Approximate values: calculated results with some random noise added.

Here the p-type Schottky barrier for Pmmn Cu3Sn(001) on Cmce P(010) (remark: this method failed a lab check: a barrier's change between two metals on one substrate) is given by approximate r²SCAN+rVV10 with HSE06 band edges as about 0.5 eV.
Method: approximate r²SCAN+rVV10; property: work of separation; structure: rock-salt TbTe(100) on top of trigonal Ag2F(01-11); value: about 1.9 J/m^2.
In the case of vacancy-mediated vanadium diffusion on the Ag sublattice in fcc silver (No. 225), the highest saddle-point energy for solute jumps from approximate r2SCAN meta-GGA is about 0.6 eV.
For the association energy (isolated defects minus complex) for (La_Hf-H_i)^0 formed from La_Hf^-1 + H_i^+1 of a complex of a H interstitial and a La-for-Hf substitution in ordered Hf0.5Zr0.5O2 (No. 7, an ordered alloy), approximate HSE06 hybrid DFT yields 0.30 eV.
With approximate r2SCAN meta-GGA, the transition level ε(+2/0) measured from the VBM for a complex of a H interstitial and a Cl-for-O substitution in monoclinic gallium oxide is about 3.36 eV.
Entry for a TaNi2/β-Ga2O3(100) stack (remark: this method failed its lab check): approximate r²SCAN with HSE06 band edges p-type Schottky barrier = about 3.88 eV.
At the approximate r²SCAN+rVV10 with HSE06 band edges level, the CBO (LaOCl relative to SnS) for LaOCl on SnS is 0.76 eV.
Approximate r²SCAN+rVV10 predicts the work of separation for α-MoGe2(101) on top of tetragonal InGaAs2(100) [zincblende (110)] (remark: this method failed a lab check: work of separation) to be about 1.4 J/m^2.
According to approximate HSE06 with spin–orbit coupling, the CBO (Al0.1875Ga0.8125As relative to In0.25Al0.75As0.8125P0.1875) for In0.25Al0.75As0.8125P0.1875/Al0.1875Ga0.8125As on GaAs(001) equals about 0.17 eV.
According to approximate HSE06 hybrid DFT, the energy barrier for migration along [0 1 0] for B hopping between interstitial positions in ordered crystalline IGZO (No. 10, q=+3) equals about 1.6 eV.
For Al2O3 with a NiSb metal gate (remark: a learned potential made the glass), we find the approximate r2SCAN meta-GGA unrelaxed work of adhesion to be 0.32 J/m^2.
Turning to a complex of a W-for-In substitution and a N-for-O substitution in bixbyite indium oxide, the approximate HSE06 hybrid DFT association energy (isolated defects minus complex) for neutral pair from neutral constituents amounts to 2.74 eV.
We consider a complex of a Mg-for-Al substitution and a Ga-for-Al substitution in sapphire (alumina), for which the approximate r2SCAN meta-GGA energy of the lowest-lying structure found with net charge -1 and pair distance 3.85 Å, referenced to the closest pair is 0.12 eV.
In approximate HSE06 hybrid DFT, the metastable transition level ε(+2/+1) measured down from the CBM associated with a complex of an O vacancy defect and an In vacancy defect in bixbyite indium oxide (No. 206) (remark: the host may rearrange around v_In–v_O(+2)) is about 0.74 eV.
The table lists the approximate PBE0 association energy (isolated defects minus complex) for (Sr_Hf-W_Hf)^0 formed from Sr_Hf^-2 + W_Hf^+2 for a complex of a W-for-Hf substitution and a Sr-for-Hf substitution in ordered Hf0.5Zr0.5O2 (No. 7, an ordered alloy) as about 0.95 eV.
The approximate r²SCAN with HSE06 band edges p-type Schottky barrier for a CoGa3/β-Ga2O3(001) stack (remark: this method failed its lab check) is about 3.35 eV.
Here the E(solute at interface) − E(solute in bulk In0.5Ga0.5As) for the N-on-As substitutional defect at the interface of In0.5Al0.5As on (001)-oriented In0.5Ga0.5As (0.72×10¹⁴ per cm²) is given by approximate r2SCAN meta-GGA as -0.60 eV.
